Calculated results with some random noise added

approximate HSE06 gives Al on Si's site next to a vacancy of Si in 4H-SiC (P63mc) (remark: Al_Si–v_Si(0) can rearrange into a lower defect; Al_Si–v_Si can rearrange into a lower defect; v_Si can rearrange into a lower defect) a binding energy at E_F = the valence band's top of 0.68 eV.